Output of a DFT surrogate for possibly hypothetical materials.

ML-r²SCAN+rVV10 gives KYSeS (R3m) (remark: without LO-TO splitting) a highest-frequency Γ mode without LO–TO splitting of 253 cm⁻¹.